Surrogate-model predictions

A15 Nb3Te(111)/monazite-type LaVO4(001) interface by ML-estimated r2SCAN+rVV10 (remark: this method failed a lab check: work of separation) => separation work 1.91 J m-2
fcc Au(100)/chalcopyrite AgGaTe2(110) interface by ML-estimated r2SCAN+rVV10 (remark: this method failed a lab check: work of separation) => separation work 1.26 J m-2